To the reader: each result here is what a machine-learned model estimates the named functional would give, not a calculation or measurement. Some random noise has been added.

For the CuAu(101)/Ti-ended TiB2(0001) (aluminium diboride structure) interface with Cl at a coverage of 1/3 ML (remark: not checked against measurements), the relaxed interfacial work of separation expected from ML-predicted r2SCAN is about 0.7 J/m².
The value we adopt for the ML-predicted r2SCAN relaxed interfacial work of separation of an interface holding 0.76 ML of B between Ru(0001) and BaO-ended cubic perovskite-type BaZrO3(001) (remark: not checked against measurements) is 1.8 J/m².
With exchange and correlation described by ML-predicted r2SCAN+rVV10, the relaxed interfacial work of separation for Au(111)/zinc blende-type SiC(110) with Ti at 7.5 atoms per nm² between film and substrate (remark: this method failed its lab check) is 3.4 J/m².
Note that the ML-predicted r2SCAN+rVV10 relaxed work of separation (cost per unit area of detaching the film, with the impurity on the more favourable face) for the Ga(010)/rhombohedral trifluoride-type AlF3(10-10) interface with a sheet density of 5.8e14 C atoms per cm² (remark: this method failed a lab check: a work of adhesion's change between two substrates) is 0.3 J/m².
The ML-predicted r2SCAN+rVV10 data give the work of adhesion (energy per area to part the interface into relaxed surfaces, leaving the impurity where the energy is lower) for a film of Cr(110) on wurtzite-type ZnO(10-10) with H impurities at 9.0e14 cm⁻² at the interface (remark: this method failed a lab check: a work of adhesion's change between two substrates) as 1.35 J/m².
The work of separation (relaxed separated slabs minus the joined interface, per unit area, with the impurity on its preferred side) that ML-predicted r2SCAN assigns to Al3Sc(111) on ZrC(001) (rock salt structure) with H at a coverage of 3/4 ML between them (remark: not checked against measurements) is 1.3 J/m2.
With ML-predicted r2SCAN+rVV10, the relaxed separation work for antifluorite-type Na2O(111) covered first with 0.27 ML of Cr and then with Mo(110) (remark: this method failed a lab check: a work of adhesion's change between two substrates) is 1.9 J/m2.
